non-crystalline Si18.7Zr10.9B4.4O65.9
functional: ML-r²SCAN with HSE06's shift
remark: a learned potential made the glass; this method failed a lab check
predicted Tauc gap: 5.80 eV

CaSO4·H2O in C2/c, monoclinic, V(H)
functional: ML-HSE06
remark: further charges may be stable
transition level above valence band (0/-1): 1.77 eV

amorphous SiO2/HfO2 gate stack with 50% Ga–50% Gd oxide dipole layer
functional: ML-r2SCAN
remark: a learned potential made the glass; this method failed a lab check; the HfO2 is largely crystalline
threshold shift: -0.207 V

Ge(111)/MgCu2 interface
functional: ML-r2SCAN
interface energy: 0.52 J/m²

ScIr2Si2 in I4/mmm
functional: ML-r2SCAN
bulk modulus: 200 GPa

FeZr2Si2 in Immm, orthorhombic
functional: ML-r2SCAN
mean linear thermal expansion at 300 K: 7.7 ppm/K

Bi4Mg3Y7C3(110) in Ama2, orthorhombic
functional: ML-r²SCAN+rVV10
work function: 3.38 eV

Co5ZrP2 in Immm, orthorhombic
functional: ML-r2SCAN
formation energy: -0.55 eV/atom

KFeMoO5 in Pnna, (110) surface
functional: ML-r2SCAN
ionization energy: 5.68 eV

non-crystalline gallium-germanium-antimony-selenium (8 at.% Ga, 11 at.% Ge, 15 at.% Sb and 66 at.% Se)
functional: ML-r²SCAN+D3
remark: a learned potential made the glass
formation energy: -0.25 eV/atom

Mo(110) on YF3(111) (β-YF3 structure)
functional: ML-r²SCAN+rVV10 with HSE06 band edges
electron barrier: 3.65 eV

C2/c Nb2O5(100)/Pbam Ca2SnO4(010) interface, coincidence cell 3
functional: ML-r²SCAN+rVV10 with HSE06 band edges
valence offset (film less substrate): 0.00 eV

Y2RhSnSi in C2/m
functional: ML-r2SCAN
plasma frequency: 2.50 eV

ZnSi on amorphous ZrO2
functional: ML-r2SCAN
remark: a learned potential made the glass
unrelaxed work of separation: 1.40 J/m²

non-crystalline Zn23.3P9.5Zr6.7O60.5
functional: ML-r²SCAN+rVV10
remark: a learned potential made the glass
formation energy: -2.35 eV/atom

ZnS(110)/Ti2Cu3 interface
functional: ML-r²SCAN with HSE06 band edges
remark: this method failed a lab check
electron barrier: 1.10 eV